According to ML-r²SCAN, La3Zn20Cu2Au6 in #139 has a reflectance at 550 nm of 65 %. At the ML-HSE06 + spin-orbit coupling level, the Al0.0625Ga0.9375As0.5Sb0.5/InP interface, (001) orientation, at the in-plane lattice constant of Si0.25Ge0.75 shows an estimated band gap of InP of 1.4 eV. At the ML-r²SCAN level, Ni3Al2S2 in #166 shows a current spin polarization of 8 %. At the ML-r²SCAN level, Mn3V2O8 in #14 (evaluated at temperature T = 300 K) shows a median lifetime of heat-carrying phonons of 6 ps. At the ML-r2SCAN+rVV10 level, ordered MgSiSb1.5P0.5(101) surface in #5 shows an estimated electronic band gap of the surface of 0.6 eV. At the ML-r2SCAN with HSE06 band edges level, interstitial Cu in CuInSe2 in I-42d (in the growth that favours it most) (remark: further charges may be stable) shows a formation energy at the VBM for charge state 0 of 1.3 eV. According to ML-r²SCAN, SnGe5Al in #123 has an imaginary part of the interband dielectric function at 1.5 eV of 26. According to ML-r²SCAN, SrCo4Sn4Ge2 in #12 has a hydrostatic bulk modulus of 99 GPa.